Q: What does ML-r2SCAN meta-GGA give for STe2Zn3 in Cmc2_1?
A: The static relative permittivity is 10.0.

Q: What does ML-r2SCAN meta-GGA give for AgCuSb2Te2S2 in Pmn21?
A: The static relative permittivity is 49.9.

Q: What does ML-r2SCAN meta-GGA give for As6C6CaO6Sr2 in R3c?
A: The static relative permittivity is 10.2.

Q: What does ML-PBEsol+U give for Zn3AuF12 in Cm?
A: The static relative permittivity is 8.1.

Q: What does ML-r²SCAN and HSE06 give for Bi7Mg12Sb in R-3?
A: The static relative permittivity is 20.9.

Q: What does ML-r²SCAN+U, with HSE06's ε∞ give for FeO8Re2 in C2/m?
A: The static relative permittivity is 6.24.

Task: estimate the ML-r2SCAN meta-GGA result for FrHF2 in I4/mcm.
Answer: static relative permittivity 7.9

Q: What does ML-r²SCANh give for ErAG (Al5Er3O12)?
A: The static relative permittivity is 11.0.

Task: estimate the ML-r2SCAN meta-GGA result for AsBeCd7Ge8P15 in P-3m1.
Answer: static relative permittivity 13.9

Q: What does ML-r2SCAN meta-GGA give for B2Ba2ClHoO6 in P2_1/m?
A: The static relative permittivity is 11.2.

Task: estimate the ML-r²SCAN+U and HSE06 result for Mn4O8Zn in C2/m.
Answer: static relative permittivity 12.4

Task: estimate the ML-r2SCAN meta-GGA result for Ag2S4SiSn in Pmn2_1.
Answer: static relative permittivity 16.8